Estimates for ideal, clean interfaces

When Li(110)/Zr-terminated SrZrO3(101) is calculated with ML-estimated r²SCAN+rVV10 (remark: this method failed a lab check: a work of adhesion's change between two substrates), the interface separation energy is 1.1 J m⁻². When Pd(001)/ZnTiO3(10−14) is calculated with ML-estimated r²SCAN+rVV10 (remark: this method failed a lab check: a work of adhesion's change between two substrates), the interface separation energy is 1.2 J m⁻². We ran ML-estimated r²SCAN+rVV10 on Pt(111)/PtCoO2(11−20) (remark: this method has passed no lab check, and failed one on pairs that react) and found that its interface separation energy is 2.5 J m⁻². We ran ML-estimated r²SCAN+rVV10 on P6/mmm TiB2(0001) on Pm-3m HoHg(111) and found that its work of separation per unit area is 3.9 J m⁻². We ran ML-estimated r²SCAN+rVV10 on Cu3NbSe4(100)/La2Sn2O7(100) and found that its work of separation per unit area is 1.2 J m⁻². We ran ML-estimated r²SCAN+rVV10 on ZnAs(001)/SrGeO3(11-1) and found that its work of separation per unit area is 0.6 J m⁻². We ran ML-estimated r²SCAN+rVV10 on WC(11-20)/RuAl(110) and found that its work of separation per unit area is 4.6 J m⁻². We ran ML-estimated r²SCAN+rVV10 on Pm-3m NbIr3(100) on Pm-3m MgAu(110) and found that its work of separation per unit area is 3.4 J m⁻². We ran ML-estimated r²SCAN+rVV10 on MgB2(10-10)/Mg2Ge(110) (remark: this method failed a lab check: work of separation) and found that its work of separation per unit area is 2.5 J m⁻². We ran ML-estimated r²SCAN+rVV10 on P42/mnm SnO2(100) on P21/c Ca3WO6(010) and found that its work of separation per unit area is 2.1 J m⁻². When P-3m1 Er2O2Se(0001) on P-3m1 Pr2O3(0001) is calculated with ML-estimated r²SCAN+rVV10, the work of separation per unit area is 2.7 J m⁻². When SrMg(110)/Pb2ZrTiO6(100) [perovskite (110)] is calculated with ML-estimated r²SCAN+rVV10 (remark: this method failed a lab check: work of separation), the work of separation per unit area is 2.3 J m⁻². When AlGaN2(110) [wurtzite (10-10)]/K2PtCl4(111) is calculated with ML-estimated r²SCAN+rVV10, the work of separation per unit area is 0.6 J m⁻². We ran ML-estimated r²SCAN+rVV10 on cubic SrZrO3(110)/Ge(100) and found that its work of separation per unit area is 1.1 J m⁻². We ran ML-estimated r²SCAN+rVV10 on BaTiF6(11-20)/rhombohedral Ga2O3(0001) and found that its work of separation per unit area is 0.5 J m⁻². When ZrTe3(001)/ε-GaSe(0001) is calculated with ML-estimated r²SCAN+rVV10 (remark: this method failed a lab check: work of separation), the work of separation per unit area is 0.2 J m⁻². When NiB(010)/Nb3Ge(110) is calculated with ML-estimated r²SCAN+rVV10, the work of separation per unit area is 3.7 J m⁻². When V(110) on OsB2(110) (ruthenium diboride structure) is calculated with ML-estimated r²SCAN+rVV10 (remark: this method has passed no lab check, and failed one on pairs that react), the interface separation energy is 5.4 J m⁻². We ran ML-estimated r²SCAN+rVV10 on NbAs2(20-1)/SiO2(100) (P4_12_12) (remark: this method failed a lab check: work of separation) and found that its work of separation per unit area is 1.7 J m⁻². We ran ML-estimated r²SCAN+rVV10 on ZrIr3(100)/PtF4(110) (remark: this method failed a lab check: work of separation) and found that its work of separation per unit area is 4.1 J m⁻². When P-62m Pt2Ge(11-21) on Imma BaAg2(011) is calculated with ML-estimated r²SCAN+rVV10, the work of separation per unit area is 1.9 J m⁻². When Zn(0001)/TaN-terminated Ta2N(10−11) is calculated with ML-estimated r²SCAN+rVV10 (remark: this method has passed no lab check, and failed one on pairs that react), the interface separation energy is 2 J m⁻². We ran ML-estimated r²SCAN+rVV10 on SmRh(100)/TbN(100) (remark: this method failed a lab check: work of separation) and found that its work of separation per unit area is 2.9 J m⁻². When Mg(0001)/TaN-terminated Ta2N(11−21) is calculated with ML-estimated r²SCAN+rVV10 (remark: this method has passed no lab check, and failed one on pairs that react), the interface separation energy is 2.5 J m⁻². When InP(110)/InGaP2(100) [zincblende (110)] is calculated with ML-estimated r²SCAN+rVV10, the work of separation per unit area is 1.9 J m⁻². We ran ML-estimated r²SCAN+rVV10 on ZrSi2(021)/Ac(110) and found that its work of separation per unit area is 2.2 J m⁻². When LaCuO3(10-14)/Nb4O5(100) is calculated with ML-estimated r²SCAN+rVV10, the work of separation per unit area is 4.9 J m⁻². We ran ML-estimated r²SCAN+rVV10 on Pm-3m ZrRu(100) on P6222 NbSi2(10-10) and found that its work of separation per unit area is 5 J m⁻². We ran ML-estimated r²SCAN+rVV10 on Nb(110)/WB(112) (remark: this method has passed no lab check, and failed one on pairs that react) and found that its interface separation energy is 4.8 J m⁻². When Ba2ZnO3(001)/CuGaO2(01-12) is calculated with ML-estimated r²SCAN+rVV10, the work of separation per unit area is 1.2 J m⁻². We ran ML-estimated r²SCAN+rVV10 on VP(10-10)/TmMg(110) and found that its work of separation per unit area is 2.8 J m⁻². We ran ML-estimated r²SCAN+rVV10 on P42/mnm MoO2(100) on I4/mmm La2O2Te(101) (remark: this method failed a lab check: work of separation) and found that its work of separation per unit area is 1 J m⁻².